Surrogate-model predictions

[ML-r2SCAN+rVV10] film of P4/mmm CoPt(001) on I-4 Ni3P(110): work of separation = 3.53 J/m²